Surrogate-model predictions

crystal  theory  work of separation (WoS) [J/m²]
Ir(100) on a body-centered cubic W(110) substrate  surrogate r2SCAN+rVV10  7.22
HfRu(110) on a HgIn(01-12) substrate  surrogate r2SCAN+rVV10  2.38
Ni5Ge3(100) on an InTe(110) substrate  surrogate r2SCAN+rVV10  1.78
Im-3m K(111) on P6/mmm ScB2(0001)  surrogate r2SCAN+rVV10  1.85